# ML estimates for possibly hypothetical materials

| formula | symmetry | case | functional | remark | result |
|---|---|---|---|---|---|
| rhombohedral RbNdO₂(101̄4)/cubic Mg₂Ge(111) interface | - | - | ML-r2SCAN+rVV10 | this method failed a lab check | work of interfacial separation 0.9 J/m^2 |
| MnNi2O4 | Fd-3m | - | ML-r2SCAN+U+rVV10 | - | E_f -1.5 eV/atom |
| IrGa on top of diamond(110) | - | - | ML-r2SCAN with HSE06 band edges | this method failed a lab check | electron barrier height 4.4 eV |
| K₃Cu₂MnCl₉ | P3̄m1, trigonal | - | ML-HSE | - | predicted bandgap 0.0 eV |
| orthorhombic Gd₃NbO₇(111)/cubic GaSb(100) interface, fit 2 | - | - | ML-r2SCAN+rVV10 | this method failed a lab check | work of interfacial separation 1.1 J/m^2 |
| AcTaO4 | P21/c | - | ML-r²SCAN | - | orientation-averaged linear expansion coefficient α(300 K) 7 ppm/K |
| a-S₀.₅₄Ge₀.₂₉Te₀.₁₂Sb₀.₀₅ | - | - | ML-r2SCAN+D3 | a learned potential made the glass | predicted band gap excluding tail states 1.8 eV |
| aluminum telluride (Al₂Te₃) | C2/m, monoclinic | V_Te | ML-r2SCAN+rVV10 with HSE06 band edges | further charges may be stable | (+/0) thermodynamic transition level above the valence band edge 0.4 eV |
| BaGaAsO | P6₃mc, hexagonal | - | ML-HSE | - | predicted bandgap 1.8 eV |
| amorphous As48La46Al6 oxynitride with 27% N | - | - | ML-r²SCAN | a learned potential made the glass | predicted energy gap including band tails 2.9 eV |
| AlS3O9Cl3 | P-3 | (02-21) surface, from the bulk band edges | ML-HSE | - | IP 9.2 eV |
| orthorhombic Gd₃NbO₇(010)/NI₃(0001) (R3̄) interface | - | - | ML-r2SCAN+rVV10 | this method failed a lab check | work of interfacial separation 0.6 J/m^2 |
| cubic HfO₂(110)/orthorhombic AlGaN₂(010) [wurtzite (10-10)] stack | - | - | ML-r2SCAN+rVV10 with HSE06 band edges | - | band offset VBM(film) − VBM(substrate) -1.1 eV |
| Si2TeO7 | Pa-3 | - | ML-r²SCAN | - | G-modulus 59 GPa |
| Co₂₁Cu₆Al₂₅Ge₂ | Pmmm, orthorhombic | - | ML-HSE | - | predicted bandgap 0.0 eV |
| Nb₇Ga₂B(100) surface | Pm3̄n, cubic | - | ML-r²SCAN | - | E_surf 2.2 J/m^2 |
| Cu₂HfGaO₄ | P3̄m1, trigonal | Ga_Hf, under the most favorable growth conditions for the defect | ML-r2SCAN with HSE06 band edges | further charges may be stable | E_form (E_F at midgap) -0.2 eV |
| orthorhombic YAlO₃(001)/hexagonal Li₃P(0001) interface | - | - | ML-r2SCAN+rVV10 | this method failed a lab check | work of interfacial separation 1.1 J/m^2 |
| amorphous Zr69Y31 oxynitride with 8% N | - | - | ML-r²SCAN | a learned potential made the glass | ε(0) 23 |
| FrCrN2 | Fd-3m | - | ML-r2SCAN, quasi-harmonic to first order | - | mean linear thermal expansion coefficient at 300 K from r2SCAN 6 ppm/K |
| a-SiZrOx (Si:Zr = 56:44) | - | - | ML-r2SCAN+rVV10 | a learned potential made the glass | Young's modulus 82 GPa |
| Li₂Zn₂O₃ | C2/c, monoclinic | - | ML-r²SCAN | - | predicted bandgap 2.3 eV |
| Fr₄Sr₃MgBi₄ | P4̄2m, tetragonal | - | ML-r2SCAN+rVV10 | - | predicted bandgap 0.7 eV |
| Na₂PdO₂ | Immm, orthorhombic | neutral V_O, oxygen-rich environment | ML-r²SCAN | - | formation energy 3.3 eV |
| a-Si₀.₇₃Mg₀.₁₆Ge₀.₁₁Ox | - | - | ML-r2SCAN with HSE06's shift | a learned potential made the glass; this method failed a lab check | predicted optical band gap E_g from the Tauc plot 5.8 eV |
| Ca3ZrSi2O9 | P21/c | W on Zr's site, in the growth that favours it most | ML-r2SCAN with HSE06 band edges | further charges may be stable | E_form (E_F at midgap) 0.4 eV |
| PuScSn₆ | P4/mmm, tetragonal | Sc_Sn + Sn_Sc antisite pair, charge: 0 | ML-r²SCAN | - | formation energy of a pair of neighbouring anti-site defects 0.8 eV |
| Cu(001) on a rock salt-type SrO(110) substrate | - | - | ML-r2SCAN+rVV10 | this method failed a lab check | work of separation (WoS) 1.4 J/m^2 |
| Rh₂MoO₆ | R3m, rhombohedral | - | ML-r2SCAN+U | - | E_f -1.3 eV/atom |
| ScGaHfO5 | Cc | - | ML-HSE | - | predicted bandgap 5.7 eV |
| CsYO₂ | Amm2, orthorhombic | - | ML-r2SCAN+rVV10 | - | electron effective mass m* 0.5 m₀ |
| rhombohedral SmSI(0001)/tetragonal NbO₂(101) stack | - | - | ML-r2SCAN+rVV10 with HSE06 band edges | 4f levels left out | band offset VBM(film) − VBM(substrate) -1.6 eV |